# ML estimates

amorphous SiO2/HfO2 with an oxide layer of 75% Ge and 25% Sc; ML-r2SCAN (remark: a learned potential made the glass; this method failed a lab check; the HfO2 is largely crystalline); V_th shift -0.074 V
amorphous SiO₂/HfO₂ stack with an oxide layer whose cations are 50% boron and 50% europium; ML-r2SCAN (remark: a learned potential made the glass; this method failed a lab check; the HfO2 is largely crystalline); V_th shift -0.340 V
amorphous SiO₂/HfO₂ stack with an oxide layer whose cations are 75% gadolinium and 25% carbon; ML-r2SCAN (remark: a learned potential made the glass; this method failed a lab check; the HfO2 is largely crystalline); V_th shift -0.446 V
amorphous SiO₂/HfO₂ stack with an oxide layer whose cations are 50% molybdenum and 50% lanthanum; ML-r2SCAN (remark: a learned potential made the glass; this method failed a lab check; the HfO2 is largely crystalline); V_th shift -0.439 V
amorphous SiO₂/HfO₂ stack with an oxide layer whose cations are 75% promethium and 25% europium; ML-r2SCAN (remark: a learned potential made the glass; this method failed a lab check; the HfO2 is largely crystalline); V_th shift -0.519 V
amorphous SiO₂/HfO₂ stack with an oxide layer whose cations are 50% magnesium and 50% tungsten; ML-r2SCAN (remark: a learned potential made the glass; this method failed a lab check; the HfO2 is largely crystalline); V_th shift -0.200 V
amorphous SiO2/HfO2 with an oxide layer of 75% Sr and 25% Al; ML-r2SCAN (remark: a learned potential made the glass; this method failed a lab check; the HfO2 is largely crystalline); V_th shift -0.889 V
SiO₂/HfO₂ (amorphous, oxide dipole layer with Na/Ce = 50/50, Na + Ce dose: 3.6×10¹⁴ atoms/cm²); ML-r2SCAN (remark: a learned potential made the glass; this method failed a lab check; the HfO2 is largely crystalline); V_th shift -0.987 V
amorphous SiO2/HfO2 with an oxide layer of 75% Li and 25% Sr; ML-r2SCAN (remark: a learned potential made the glass; this method failed a lab check; the HfO2 is largely crystalline); V_th shift -0.965 V
amorphous SiO₂/HfO₂ stack with an oxide layer whose cations are 75% sodium and 25% indium; ML-r2SCAN (remark: a learned potential made the glass; this method failed a lab check; the HfO2 is largely crystalline); V_th shift -1.331 V
amorphous SiO₂/HfO₂ stack with an oxide layer whose cations are 75% calcium and 25% thorium; ML-r2SCAN (remark: a learned potential made the glass; this method failed a lab check; the HfO2 is largely crystalline); V_th shift -0.771 V
amorphous SiO₂/HfO₂ stack with an oxide layer whose cations are 50% strontium and 50% zirconium; ML-r2SCAN (remark: a learned potential made the glass; this method failed a lab check; the HfO2 is largely crystalline); V_th shift -0.695 V